All values below are estimates from a machine-learned model of what the named method would give, not calculations or measurements. Some random noise has been added.

At the ML-r²SCAN level, the segregation energy for N at a site normally held by Ge located at the Ge(001)/V5Si3 boundary (remark: an idealized interface) is -3.61 eV.
Result for interstitial Mn at an interface site in the TiRh3/Si(001) stack (remark: an idealized interface), ML-r²SCAN level, interface segregation energy: about -1.8 eV.
For reference, the ML-r²SCAN segregation energy (negative when the best interface site is more stable than a site inside the semiconductor) for Al at an interstitial site at the interface of SiGe(001) with an overlayer of Er (remark: an idealized interface) is about -3.1 eV.
We consider Te occupying one Si site at the boundary between SiGe(110) and a film of Hf2Cu (relaxed from COD 1524980) (remark: an idealized interface), for which the ML-r²SCAN interface segregation energy is about -1.9 eV.
Note on interstitial vanadium at the interface between Au and Si(111) (remark: an idealized interface): best-site segregation energy (interface minus semiconductor interior) with ML-r²SCAN is about -1.3 eV.
Result for substitutional Zn on the Ge site in the interfacial region of Tl/Ge(110) (remark: an idealized interface), ML-r²SCAN level, dopant segregation energy (positive if the dopant prefers the semiconductor interior to every interface site): about -0.5 eV.
The ML-r²SCAN value of the interfacial segregation energy for one Zn atom in an interstitial position at the interface between Ta5B6 and Si(110) (remark: an idealized interface) is about -1.7 eV.
Method: ML-r²SCAN; property: energy of segregation (dopant at the optimal interface site minus dopant in the semiconductor); structure: the Ge_Si substitutional defect at the buried interface of V2B3 (relaxed from COD 1510956)-covered Si(001) (remark: an idealized interface); value: about 0.22 eV.
Property: interface segregation energy; system: Mg substituting for Si at the boundary between Si(111) and a film of Er5Si3 (remark: an idealized interface); ML-r²SCAN value: -2.61 eV.
In the case of an interstitial Sc atom placed at the Sc2Pt (relaxed from COD 2106085)-on-Si(110) interface (remark: an idealized interface), the solute segregation energy (energy with the dopant at its preferred interface site less that with it in the semiconductor) from ML-r²SCAN is -1.5 eV.
As for a single P atom replacing Si at the interface between ScIr and Si(111) (remark: an idealized interface), the interface segregation energy (referenced to the dopant inside the semiconductor, negative if the best interface site attracts it) with ML-r²SCAN comes out at -0.8 eV.
The short answer is that the ML-r²SCAN interface segregation energy (referenced to the dopant inside the semiconductor, negative if the best interface site attracts it) for the As-on-Ge substitution at the Ge(001) face beneath a layer of Ag (remark: an idealized interface) is -0.9 eV.
Using ML-r²SCAN, we find that the segregation energy (best interface site versus semiconductor bulk, negative values favour pile-up) for the Al-on-Si substitution where LaIr2 meets Si(110) (remark: an idealized interface) is -1.5 eV.
Q: What is the ML-r²SCAN segregation energy (minimum dopant energy over interface sites minus its energy within the semiconductor) for Bi on the Si sublattice at the Nb3Au (relaxed from COD 1510254)/SiGe(001) interface (remark: an idealized interface)? A: about -1.32 eV.
When an interstitial C atom at the interface of Ge(001) with an overlayer of VNi2 (relaxed from COD 1523674) (remark: an idealized interface) is treated with ML-r²SCAN, the solute segregation energy (energy with the dopant at its preferred interface site less that with it in the semiconductor) is -3.89 eV.
Within ML-r²SCAN, the interface segregation energy for one Au atom in an interstitial position in the interfacial region of NbGe2/Ge(110) (remark: an idealized interface) comes to about -2.8 eV.
If ML-r²SCAN is used for an extra Cl atom between lattice sites at the interface of Si(111) with an overlayer of TiGe2 (C54) (remark: an idealized interface), the resulting bulk-to-interface segregation energy is about -1.8 eV.
